Machine-learning estimates, not calculations

{"formula": "LaH₂ (111) [Fm3̄m] on top of CdCN₂ (011̄2) [R3̄m]", "xc": "ML-estimated r²SCAN+rVV10", "remark": "this method failed a lab check: work of separation", "ideal work of separation [J/m²]": 1.2}
{"formula": "I41md NbAs(103) on Pnma Ni2Si(100)", "xc": "ML-estimated r²SCAN+rVV10", "ideal work of separation [J/m²]": 2.73}